# A fitted model's guesses for real and hypothetical materials (not simulated directly)

ML-r²SCAN predicts that Ca8Zn3Ga4Co in #225 has a unscreened plasma energy of free electrons of 3.0 eV.
ML-r²SCAN predicts that Nb2IrGa6 in #164 has a unscreened plasma energy of free electrons of 3.1 eV.
ML-r²SCAN gives SrPtCuTl5 in Imm2 a unscreened plasma energy of free electrons of 4.3 eV.
ML-r²SCAN predicts that Sr3Mg4Ga2 in #12 has a unscreened plasma energy of free electrons of 3.0 eV.